Estimated by a model fitted to DFT

Crystal & Symmetry & Case & Functional & Remark & Result \\
\hline
sapphire (alumina) & - & defect pair of a manganese interstitial defect and substitutional scandium on the aluminum site & surrogate HSE06 & shallow levels aren't counted & ε(-/2-) − E$_v$ 7.91 eV \\
β-Ga2O3 & C2/m & In on Ga's site next to La on Ga's site & ML-HSE06 & shallow levels aren't counted & E$_c$ − ε(+/0) 3.61 eV \\